Within ML-RPBE, the (111) surface of W3Mn in Pm-3m is found to have a DFT (RPBE) adsorption energy for N* of -1.73 eV.

Within ML-DFT (r2SCAN), Pb4GaTe5 (10-110) in R-3m, No. 166 is found to have an Ead of H using r²SCAN of 0.11 eV.